{"formula": "C2H8N4O6Zn", "sg": "P-1", "xc": "ML-r²SCAN+rVV10", "mean electron effective mass [electron masses]": 12.2}
{"formula": "PbMnCl6 (lead manganese chloride)", "sg": "P-1", "xc": "ML-HSE06 hybrid DFT", "predicted band gap [eV]": 1.43}
{"formula": "Ca3MgSe4", "sg": "P4/mmm", "xc": "ML-r2SCAN meta-GGA", "electronic permittivity by r2SCAN": 5.38}
{"formula": "intermetallic La3Zn2Ga", "sg": "P4/mmm", "xc": "ML-r2SCAN meta-GGA", "bulk modulus [GPa]": 50.6}
{"formula": "Cu6NbTaTe8 (copper niobium tantalum telluride)", "sg": "P-42m", "case": "Cu monovacancy (V_Cu), growth conditions most conducive to defect formation", "xc": "ML-r²SCAN+rVV10 with HSE06 band edges", "remark": "further charges may be stable", "formation energy with Fermi level in mid gap [eV]": 0.28}
{"formula": "AlGaAs (50% Al)/AlAsP (43.75% P) interface, strained to Al0.9375Ga0.0625As (001)", "xc": "ML-HSE06 + SOC", "remark": "this method failed a lab check", "electron barrier from the first layer into the second [eV]": -0.47}
{"formula": "SiV2O7", "sg": "Pa-3", "case": "W replacing vanadium (W_V)", "xc": "ML-DD-RSH-CAM", "remark": "further charges may be stable", "transition level above valence band (+1/0) [eV]": 4.06}
{"formula": "YP5 (yttrium phosphide)", "sg": "P2_1/m", "case": "C replacing P (C_P)", "xc": "ML-DD-RSH-CAM", "remark": "further charges may be stable", "transition level above valence band (0/-1) [eV]": 0.22}